Calculated results with some random noise added

GaN (gallium mononitride), pair made of C on the N site and the N vacancy by approximate hybrid DFT (HSE06) => binding energy E_b (neutral pair from neutral constituents, energy cost of separating the pair) 3.02 eV